Machine-learning estimates, not calculations

Task: estimate the ML-DFT-HSE06 result for a defect pair of substitutional In on the La site and substitutional I on the O site in hexagonal La2O3 (remark: shallow levels aren't counted).
Answer: transition level (+7/+5) below Ec 5.22 eV

Task: estimate the ML-predicted DFT-HSE06 result for v_C-mediated Fe_C diffusion in 4H-SiC (neutral charge state).
Answer: migration barrier 4.98 eV

Task: estimate the ML-DFT-HSE06 result for a defect pair of substitutional Li on the Hf site and substitutional In on the Hf site in monoclinic HfO2 (remark: shallow levels aren't counted).
Answer: transition level (-2/-4) below Ec 3.56 eV

Task: estimate the ML-estimated DFT-HSE06 result for a defect pair of substitutional Si on the As site and substitutional P on the As site in GaAs.
Answer: Eb (Fermi energy at the conduction band edge, energy cost of separating the pair) 0.02 eV

Q: What does ML-predicted DFT-HSE06 give for S on O's site next to interstitial Cl in beta-Ga2O3 in C2/m?
A: The Eb ((S_O–Cl_i)⁺⁵ formed from S_O⁺⁴ + Cl_i⁺¹, energy cost of separating the pair) is -0.62 eV.

Q: What does ML-predicted DFT-HSE06 give for a defect pair of substitutional W on the Zr site and substitutional Te on the O site in monoclinic ZrO2 in P21/c, No. 14?
A: The Eb ((Te_O–W_Zr)⁺⁴ formed from Te_O⁺² + W_Zr⁺², energy cost of separating the pair) is -0.27 eV.

Q: What does ML-estimated DFT-HSE06 give for a defect pair of interstitial C and substitutional In on the Hf site in ordered Hf0.5Zr0.5O2 in Pc, No. 7 (chemically ordered alloy)?
A: The Eb ((In_Hf–C_i)⁻¹ formed from In_Hf⁻¹ + C_i⁰, energy cost of separating the pair) is 0.33 eV.

Task: estimate the ML-DFT-HSE06 result for Zn on Si's site next to interstitial F in alpha-quartz SiO2 in P3221.
Answer: Eb ((Zn_Si–F_i)⁻³ formed from Zn_Si⁻² + F_i⁻¹, energy cost of separating the pair) -1.37 eV

Task: estimate the ML-DFT-HSE06 result for Ti migration by the vacancy mechanism in BAs in F-43m (zinc-blende, on B's site, paired with a vacancy of B, charge -2).
Answer: migration barrier 3.88 eV

Task: estimate the ML-estimated DFT-HSE06 result for a defect pair of substitutional Ta on the Y site and substitutional S on the O site in cubic Y2O3 (remark: shallow levels aren't counted).
Answer: transition level (+4/+2) above Ev 1.15 eV

Task: estimate the ML-DFT-HSE06 result for a defect pair of interstitial H and an O vacancy defect in ceria (CeO2) in Fm-3m, No. 225.
Answer: Eb ((v_O–H_i)⁺³ formed from v_O⁺² + H_i⁺¹, energy cost of separating the pair) -0.02 eV

Task: estimate the surrogate DFT-HSE06 result for S on O's site next to a vacancy of O in rutile SnO2 in P42/mnm (remark: shallow levels aren't counted).
Answer: transition level (+8/+6) above Ev 0.12 eV

Task: estimate the ML-estimated DFT-HSE06 result for a defect pair of interstitial Co and a substitutional As dopant in C in Fd-3m, No. 227.
Answer: Eb ((As_C–Co_i)⁻¹ formed from As_C⁰ + Co_i⁻¹, energy cost of separating the pair) 2.17 eV

Task: estimate the surrogate DFT-HSE06 result for a defect pair of substitutional C on the O site and substitutional Al on the Ge site in alpha-quartz GeO2 (remark: shallow levels aren't counted).
Answer: acceptor level (0/-1) above Ev 3.84 eV

Task: estimate the surrogate DFT-r2SCAN result for Ge diffusing interstitially in bulk 2H-WSe2 (neutral charge state).
Answer: migration barrier 1.03 eV

Q: What does ML-predicted DFT-HSE06 give for a defect pair of interstitial Na and interstitial C in GaN (remark: shallow levels aren't counted)?
A: The donor level (+1/0) above Ev is 2.35 eV.

Task: estimate the ML-DFT-r2SCAN result for Pt diffusing interstitially in ZnSe (neutral charge state).
Answer: migration barrier 0.71 eV

Task: estimate the surrogate DFT-HSE06 result for a defect pair of substitutional Ni on the In site and substitutional C on the O site in bixbyite In2O3.
Answer: Eb ((C_O–Ni_In)⁺⁵ formed from C_O⁺⁶ + Ni_In⁻¹, energy cost of separating the pair) 3.5 eV

Q: What does surrogate DFT-HSE06 give for Ar diffusing interstitially in ordered crystalline InGaZnO4 (neutral charge state)?
A: The migration barrier is 1.02 eV.

Task: estimate the ML-estimated DFT-HSE06 result for a defect pair of substitutional Zn on the Ti site and substitutional Ag on the Ti site in anatase (TiO2).
Answer: Eb ((Ag_Ti–Zn_Ti)⁺² formed from Ag_Ti⁺¹ + Zn_Ti⁺¹, energy cost of separating the pair) 0.54 eV

Q: What does ML-predicted DFT-HSE06 give for a defect pair of substitutional Sb on the Hf site and substitutional N on the O site in zircon-type HfSiO4?
A: The Eb ((N_O–Sb_Hf)⁺² formed from N_O⁺¹ + Sb_Hf⁺¹, energy cost of separating the pair) is -0.04 eV.

Task: estimate the ML-DFT-HSE06 result for I migration by the interstitial mechanism in ZnTe in F-43m (zinc-blende, charge +3).
Answer: migration barrier 1.22 eV

Q: What does ML-predicted DFT-r2SCAN give for vanadium diffusing interstitially in bixbyite Sc2O3 (3+ charge state)?
A: The migration barrier is 1.82 eV.

Task: estimate the surrogate DFT-HSE06 result for a vacancy of N next to interstitial Cl in BN in F-43m.
Answer: Eb (Fermi energy at mid-gap, energy cost of separating the pair) 2.81 eV

Task: estimate the estimated DFT-r2SCAN result for Ta diffusing interstitially in θ-Al2O3 (2+ charge state).
Answer: migration barrier 1.4 eV

Q: What does ML-predicted DFT-HSE06 give for a vacancy of N next to interstitial Na in beta-Si3N4 in P63/m?
A: The Eb ((v_N–Na_i)⁰ formed from v_N⁻¹ + Na_i⁺¹, energy cost of separating the pair) is 1.98 eV.

Q: What does ML-DFT-HSE06 give for a defect pair of a substitutional Sc dopant and a substitutional Ag dopant in Si?
A: The Eb ((Ag_Si–Sc_Si)⁺¹ formed from Ag_Si⁺¹ + Sc_Si⁰, energy cost of separating the pair) is 1.68 eV.

Task: estimate the ML-estimated DFT-HSE06 result for vanadium migration by the interstitial mechanism in AlAs in F-43m (zinc-blende, charge +1).
Answer: migration barrier 1.31 eV

Q: What does surrogate DFT-HSE06 give for a defect pair of interstitial Li and substitutional Zn on the La site in rhombohedral LaAlO3 in R-3c, No. 167?
A: The Eb (Fermi energy at the conduction band edge, energy cost of separating the pair) is 1.31 eV.

Task: estimate the ML-estimated DFT-HSE06 result for Si on O's site next to interstitial Na in wurtzite ZnO in P63mc.
Answer: Eb ((Si_O–Na_i)⁺¹ formed from Si_O⁰ + Na_i⁺¹, energy cost of separating the pair) 0.31 eV

Task: estimate the surrogate DFT-HSE06 result for a defect pair of substitutional Sb on the Si site and substitutional Ag on the Ge site in zincblende Si0.5Ge0.5 in F-43m, No. 216 (chemically ordered alloy) (remark: shallow levels aren't counted).
Answer: donor level (+1/0) above Ev 0.09 eV